Neural-network predictions (not first-principles results)

a-Fe–Ba–Nb–W (70 at.% Fe, 18 at.% Ba, 7 at.% Nb and 5 at.% W)
functional: ML-r²SCAN
remark: a learned potential made the glass
mass density ρm: 6.7 g/cm3

Ir2Ba3O7 (105) surface (I4/mmm, tetragonal)
functional: ML-r²SCAN
work function: 3.4 eV

PbTiO3/Y0.5Bi0.5Al0.25Sc0.75O3 heterojunction, strained to GdScO3 (001)
functional: an ML model of a dielectric-dependent hybrid+SOC
remark: this method failed a lab check
barrier height for electrons going from the first layer to the second layer: 1.6 eV

melt-quenched amorphous Si-Ca-O-N (cation ratio Si:Ca = 95:5, N/(N+O) = 0.38)
functional: ML-r2SCAN+rVV10
remark: a learned potential made the glass
modulus of elasticity: 129 GPa

P4/nmm LaOCl(001) on F-43m SiC(110)
functional: ML-r2SCAN+rVV10
remark: this method failed a lab check
work of separation: 0.5 J m⁻²

MnAgP2S6 (2L)
functional: ML-r2SCAN+rVV10
remark: this method failed a lab check
work of separation: 0.25 J m⁻²

largely disordered AlIr on amorphous ZrO2 with 4.5 O/nm² between them
functional: ML-r²SCAN
remark: a learned potential made the glass
work of separation with slabs frozen at the interface geometry: 4.4 J m⁻²

melt-quenched amorphous Ge–Sb–S (15 at.% Ge, 64 at.% Sb and 21 at.% S)
functional: ML-r2SCAN+rVV10
remark: a learned potential made the glass
energy of formation ΔEf: 0.0 eV per atom

MgKPO4 (P21, monoclinic), neutral potassium monovacancy, in the potassium-rich limit
functional: ML-r²SCAN
E_f: 5.7 eV

RbSmSe2(10-11) deposited on hexagonal CdSe(0001)A
functional: ML-r2SCAN+rVV10 with HSE06 band edges
remark: 4f levels left out
barrier height for holes going from the film to the substrate: -0.1 eV

VNb2Se4 (R-3m, rhombohedral)
functional: ML-r²SCAN
bulk resistivity at room temperature: 184 μΩ cm

Al4Ca3P2 (P-62m, hexagonal)
functional: ML-r²SCAN
G-modulus: 39 GPa

AlBiCl4 (2-1-13) surface (R3, rhombohedral)
functional: ML-r2SCAN+rVV10
E_vac − E_VBM: 6.3 eV

amorphous Hf66Cr34 oxynitride with 60% N
functional: ML-r2SCAN+rVV10
remark: a learned potential made the glass
modulus of elasticity: 154 GPa

Ca3PbSe4 (Pmmm)
functional: ML-r2SCAN+rVV10
hole effective mass mh*: 0.4 m0

Sc3Y on amorphous ZrO2
functional: ML-r²SCAN
remark: a learned potential made the glass; this method failed a lab check
effective gate work function φm,eff: 3.6 eV

1L-ZrNCl on a Pb(111) electrode
functional: ML-r2SCAN+rVV10
unrelaxed interfacial cleavage energy: 0.3 J m⁻²

Sc3SbTe3 (P21/m, monoclinic)
functional: ML-HSE06
estimated bandgap: 0.0 eV

melt-quenched amorphous Ge–P–Se (15 at.% Ge, 17 at.% P and 68 at.% Se)
functional: ML-r2SCAN+rVV10
remark: a learned potential made the glass
energy of formation ΔEf: -0.1 eV per atom

PbRb4P2Se8 (Ibam, orthorhombic)
functional: ML-r2SCAN+rVV10
directionally averaged lattice thermal conductivity κl at room temperature for a monoisotopic composition (Peierls–Boltzmann equation, r2SCAN): 0.3 W/m-K

Pb3O4 (P42/mbc), interstitial F
functional: an ML model of the study of a defect (r2SCAN, against HSE06's band edges)
remark: further charges may be stable
ΔEf of the defect at midgap under optimal growth conditions for its formation: 0.8 eV

V4As3 on ZnO(000-1)
functional: ML-r2SCAN with HSE06 band edges
remark: this method failed a lab check
n-type Schottky barrier height: 0.0 eV

melt-quenched amorphous SiAlPOx (Si:Al:P = 66:26:8)
functional: ML-r²SCAN
remark: a learned potential made the glass
εs: 4.4

Cr(110)/4H-type SiC(10−10)
functional: ML-r2SCAN+rVV10
remark: this method failed a lab check
work of separation: 3.8 J m⁻²